Rough figures, taken from calculations and perturbed at random

| formula | space group | case | theory | result |
|---|---|---|---|---|
| alpha-quartz SiO2 | - | 1NN complex of Sn at a site normally held by Si with Ge on the Si sublattice | approximate HSE06 | binding energy (attraction positive) for Ge_Si(0) + Sn_Si(0) → Ge_Si–Sn_Si(0) -0.35 eV |
| wurtzite GaN | P63mc | single Sn atom replacing Ga and Mn substituting for Ga on neighbouring sites | approximate HSE06 | +2/+1 transition level relative to the CBM (downward) 2.69 eV |